Estimates, from a fitted model

# ML-estimated formation enthalpy [eV/atom]; ML-estimated rigidity [GPa]
MnGe12, 0.03, 48
AgFePO4, -1.8, 34
Bi9Se0.6S5.4O7.5, -0.9, 28
Cr5Ge2, -0.13, 90
In2RhI9, -0.50, 7.2
KIr3, 0.10, 63
Fm-3m K2PdBr6, -1.1, 6.8
Sc5Ge3, -1.0, 67